Learned estimates of DFT results for real and hypothetical materials (not simulated directly)

## cubic B6 Ba4 N12 Sr5 (P-43m)
ML-r²SCAN results
r2SCAN electronic dielectric constant: 4.04

## monoclinic As16 Bi31 Mo1 S32 (Pm)
ML-r²SCAN and r²SCAN+rVV10 results
ε_∞: 13.8

## monoclinic Ca1 Cd1 O7 Ra1 Si2 (P2_1)
ML-HSE06 results
ε_∞: 2.87

## triclinic As14 Cr1 Cs10 I2 O4 (P1)
ML-r²SCAN results
r2SCAN electronic dielectric constant: 3.99

## triclinic Ge2 Se3 (P-1)
ML-r²SCAN results
r2SCAN electronic dielectric constant: 6.35

## monoclinic Ba2 Co2 O5 (P2_1/c)
ML-r²SCAN results
r2SCAN electronic dielectric constant: 5.19

## tetragonal Al3 Bi2 Mg13 Sc3 Te19 (I-4)
ML-r²SCAN results
r2SCAN electronic dielectric constant: 6.31

## tetragonal Cs1 O7 Pr1 Ta2 (P4/mmm)
ML-r²SCAN results
r2SCAN electronic dielectric constant: 3.94